## Cl4 Gd1 I2 La1 (R32), (0001)-oriented surface
ML-DFT (r2SCAN) results
ionization energy: 7.45 eV

## scandium nitride ScN (F-43m), (100)-oriented surface
ML-DFT (r2SCAN) results
ionization energy: 3.53 eV

## niobium oxide Nb2O5 (Fm-3m), (100)-oriented surface
ML-DFT (r2SCAN) results
ionization energy: 7.30 eV

## Ga1 O4 Pa1 (C2/m), (100)-oriented surface
ML-r2SCAN+rVV10 results
ionization energy: 7.35 eV

## Ga3 Ge2 Li3 Na4 S12 (P-1), (100)-oriented surface
ML-r2SCAN+rVV10 results
ionization energy: 5.79 eV

## O7 Rh2 Sb2 Sr1 (R32), (10-11)-oriented surface
ML-r2SCAN+rVV10 results
ionization energy: 4.54 eV

## barium calcium oxide BaCa2O3 (Immm), (010)-oriented surface
ML-DFT (r2SCAN) results
ionization energy: 3.66 eV

## magnesium aluminum titanium nitride MgAlTiN3 (P21), (100)-oriented surface
ML-DFT (r2SCAN) results
ionization energy: 4.82 eV

## KGdBeO3 (P21/m), (001) surface
ML-r2SCAN+U+rVV10 results
ionization energy: 4.05 eV

## F5 K1 O1 Y2 (I-4m2), (001)-oriented surface
ML-DFT (r2SCAN) results
ionization energy: 5.00 eV

## Ba1 Br1 H1 (P4/nmm), (112)-oriented surface
ML-r2SCAN+rVV10 results
ionization energy: 5.20 eV

## C6H14N8O4 (P21/c), (010)-oriented surface
ML-DFT (r2SCAN) results
ionization energy: 5.86 eV